monoclinic MnScN$_2$ (P2$_1$/c, monoclinic)
functional: ML-DFT-r2SCAN
electron-phonon resistivity at 300 K: 77 μΩ·cm